Approximate values: calculated results with some random noise added.

With approximate HSE, the interfacial segregation energy relative to bulk InP for substitutional O on the As or P site at the In0.5Al0.5As/InP(001) heterointerface (1.43×10¹⁴ atoms/cm²) is -0.3 eV.
Entry for a P substitutional on Si complexed with an O vacancy defect (P_Si–Vac_O) in alpha-quartz SiO2 (P3_221, No. 154) (remark: the host may rearrange around P_Si–v_O(+2)): approximate PBE0 E(+/2+) - E_VBM = about 1.06 eV.
Using approximate dielectric-dependent hybrid with spin–orbit coupling, we find that the conduction band offset ΔE_c (positive if lower in the first layer) for the SrSn0.25Ti0.75O3/NaTaO3 heterojunction on a (001) SrTiO3 substrate (remark: this method failed a lab check: barrier for electrons) is about 0.43 eV.
We consider the sulfur impurity occupying silicon site 1 in plane 2, surrounded by 4 Si, at an amorphous Ti0.50Si0.50 contact on silicon (sample 14), for which the approximate HSE06 with spin–orbit coupling dopant segregation energy referenced to the bulk is -2.15 eV.
The conduction band offset ΔE_c (positive if lower in the substrate) that approximate r2SCAN+rVV10 with HSE06 band edges assigns to the RuIn3(001)/Sc2O3(100) heterointerface is about -1.1 eV.
Result for a film of CdTe(100) on ZnSb2O6(100), approximate r2SCAN+rVV10 level, ideal work of separation: about 0.6 J m⁻².
The entry for an As substitutional on Si (As_Si) in alpha-quartz SiO2 (P3_221, No. 154) records the approximate HSE E(−/+) - E_VBM as about 4.73 eV.
Approximate HSE | a C substitutional on Si complexed with a C substitutional on Si (C_Si–C_Si) in beta-Si3N4 (P6_3/m, No. 176) | binding energy (neutral defects, positive if bound) | -1.02 eV
Result for the Bi12GeO20(100)/La2SiO5(100) heterointerface, approximate r2SCAN+rVV10 with HSE06 band edges level, conduction band offset ΔE_c (positive if lower in the substrate): about -2.5 eV.
Approximate HSE E(4−/−) - E_VBM for a Hf vacancy defect (Vac_Hf) in monoclinic HfO2 (P2_1/c, No. 14) (remark: the host may rearrange around v_Hf(-1); v_Hf(-4) may not be converged): about 2.2 eV.
Note on the AlGaAs (Al fraction 0.75)/InGaP (In fraction 0.5) heterojunction on a (001) GaAs substrate: valence band offset ΔE_v (positive if lower in the second layer) with approximate HSE06 with spin–orbit coupling is 0.29 eV.
The approximate PBE0 data give the binding energy (Vac_Si⁻ + H_i⁺ -> (Vac_Si–H_i)⁰, positive if bound) for a vacancy of Si next to interstitial H in α-quartz SiO2 (P3221) as about 3.8 eV.
The approximate HSE value of the energy for Si-site substitution in the second atomic layer of Si with respect to the main interfacial site for carbon occupying Ge or Si lattice sites at the interface of Si0.5Ge0.5 on (001)-oriented silicon (1.69×10¹⁴ atoms/cm²) (remark: the alloy is an ordered stand-in) is 0.02 eV.
Evaluating the ideal work of separation for P213 CoSi(110) on I41/a NbO2(100) (remark: this method failed a lab check: work of separation) with approximate r2SCAN+rVV10 gives about 1.3 J m⁻².
The metastable E(0/+) - E_VBM obtained with approximate HSE for a Mg substitutional on Hf complexed with an O vacancy defect (Mg_Hf–Vac_O) in monoclinic HfO2 (P2_1/c, No. 14) is about 0.4 eV.
